Estimates, from a fitted model

For each compound: ML-estimated thermal conductivity [W/(cm K)]; ML-estimated modulus of rigidity [GPa]; ML-estimated Debye temperature [K]
Fe1.9Mg0.1SiO4 (space group Pnma) | 0.029 52 519
RbSrBr3 | 0.008 8 147
Hg0.9Cd0.1Te | 0.009 14 138
Pd5GaAs2 | 0.15 36 228
GdCoB5O10 | 0.051 90 727
Ba4TbB3O10 | 0.015 34 335
Al1.0425Ga1.0425S3 | 0.022 24 331
V0.05Ta1.95O5 | 0.033 71 401